## a-SiO2/a-HfO2 (oxide layer: 75% Cs + 25% Ga)
ML-r2SCAN results
remark: a learned potential made the glass; this method failed a lab check; the HfO2 is largely crystalline
threshold voltage shift: -1.750 V

## Al0.8125Ga0.1875P/In0.25Al0.375Ga0.375P on GaAs(001)
ML-HSE06 + SOC results
remark: this method failed a lab check
valence band offset (Al0.8125Ga0.1875P relative to In0.25Al0.375Ga0.375P): -0.17 eV

## TaGaCa2O6 (space group P2_1/c, no. 14), calcium-site europium (Eu_Ca)
ML-DD-RSH-CAM results
remark: further charges may be stable
(+/0) donor level above the valence band: 4.11 eV

## amorphous SiTaYOxNy (Si:Ta:Y = 73:23:4, O:N = 83:17)
ML-HSE06 results
remark: a learned potential made the glass
estimated band gap including tail states: 3.78 eV

## MoSr2O5 (space group P1, no. 1)
ML-r2SCAN+U+rVV10 and HSE06 results
high-frequency dielectric constant: 3.33

## Pt3In on Ge(001)
ML-r2SCAN with HSE06 band edges results
remark: this method failed a lab check
Φ_Bn: 0.67 eV

## monolayer GaSe on TiC(100)
ML-r2SCAN+rVV10 results
unrelaxed work of separation W_sep: 0.40 J/m^2

## BiSO4F (space group Pnma, no. 62)
ML-r2SCAN0 results
estimated E_gap: 6.93 eV

## GaAu4Ba2Si3 (space group P-4m2, no. 115)
ML-r2SCAN results
estimated E_gap: 0.00 eV

## CaCoSi2O6 (space group C2/c)
ML-r2SCAN+U results
remark: without LO-TO splitting
top zone-centre optical mode: 1043 cm⁻¹

## molybdenum oxytetrafluoride (space group I4, no. 79), (110)-oriented surface
ML-r2SCAN results
ionization potential: 10.27 eV

## B4Ni (space group R-3m, no. 166), (0001)-oriented surface
ML-r2SCAN+rVV10 results
electron work function: 5.13 eV

## ScSr26O27 (space group Fm-3m, no. 225)
ML-r2SCAN results
estimated E_gap: 0.00 eV

## Au6Tl4Se5 (space group P31m, no. 157), selenium-site nitrogen (N_Se)
ML-r2SCAN with HSE06 band edges results
remark: further charges may be stable
(0/-) acceptor level above the valence band: 0.68 eV

## AlMg3O4 (space group Pm-3m, no. 221), (211)-oriented surface
ML-r2SCAN results
E_surf: 0.67 J/m^2

## PtRh7 (space group Fm-3m, no. 225), (311)-oriented surface
ML-r2SCAN results
r2SCAN-calculated adsorption energy E_ads for OOH: 3.10 eV

## ZnS (space group F-43m), S and Zn on each other's sites, charge: 0
ML-r2SCAN results
site-exchange energy for two neighboring atoms: 7.82 eV

## amorphous Ge0.29As0.23Te0.48
ML-r2SCAN+D3 results
remark: a learned potential made the glass
estimated band gap excluding tail states: 1.00 eV

## Cd2Pb6WCl19 (space group R3)
ML-r2SCAN+U+rVV10 results
effective mass of holes: 9.7 m0

## Sn5BiSe6 (space group I2_12_12_1, no. 24), (001)-oriented surface
ML-RPBE results
DFT-RPBE adsorption energy E_ads of H: 0.44 eV

## Sm2O2S(01-11) covered by NbP(001)
ML-r2SCAN+rVV10 results
remark: this method failed a lab check
interface separation energy: 1.85 J/m^2

## film of YB2 on Si(111), with segregated C
ML-r2SCAN with HSE06 band edges results
remark: this method failed a lab check
Φ_Bn: 0.44 eV

## Sn3Ca5O11 (space group P2_1, no. 4), (20-1)-oriented surface
ML-r2SCAN+rVV10 results
ionization potential: 4.96 eV

## SnAu2Tm2 (space group P4_2/mnm, no. 136)
ML-r2SCAN results
electrical resistivity at 300 K: 38.4 μΩ-cm